Rough figures, taken from calculations and perturbed at random

Calculations on the (V_Ti + Nb_Ti) complex in tetragonal strontium titanate (I4/mcm) with approximate HSE06 hybrid DFT (remark: sensitive to the host's soft mode; the perfect host can distort, which the reference lacks; Nb_Ti–v_Ti can rearrange into a lower defect; v_Ti can rearrange into a lower defect) yield a binding energy (positive if they attract) (Fermi level at the conduction band's bottom) of -0.3 eV.

With approximate HSE06 hybrid DFT, we obtain for the (Si_Ga + Mg_Ga) complex in beta-gallium oxide a binding energy (positive if they attract) (Fermi level at the conduction band's bottom) of 0.44 eV.

Calculations on the (C_i + Ge_C) complex in cubic diamond (carbon) with approximate HSE06 hybrid DFT yield a binding energy (positive if they attract) (Ge_C(0) + C_i(0) → Ge_C–C_i(0)) of 1.51 eV.

With approximate HSE06 hybrid DFT, we obtain for the (Ti_Si + Cl_C) complex in 4H-silicon carbide a binding energy (positive if they attract) (between neutral defects) of 0.94 eV.

Calculations on the (V_O + Si_Zn) complex in wurtzite zinc oxide with approximate HSE06 hybrid DFT yield a binding energy (positive if they attract) (Fermi level at the conduction band's bottom) of -1.22 eV.

With approximate HSE06 hybrid DFT, we obtain for the (Mg_B + C_N) complex in c-boron nitride a binding energy (positive if they attract) (C_N(0) + Mg_B(0) → C_N–Mg_B(0)) of 1.88 eV.

Calculations on Al on Sn's site next to N on O's site in rutile SnO2 (P42/mnm) with approximate HSE06 hybrid DFT (remark: Al_Sn–N_O(+3) has rearranged away from the named sites; N_O(+4) may not be converged; the host may rearrange around N_O(+4)) yield a binding energy (positive if they attract) (Al_Sn(-1) + N_O(+4) → Al_Sn–N_O(+3)) of 4.28 eV.

With approximate HSE06 hybrid DFT, we obtain for the (Te_As + S_As) complex in ZB gallium arsenide (remark: the host may rearrange around S_As–Te_As(0)) a binding energy (positive if they attract) (between neutral defects) of -0.08 eV.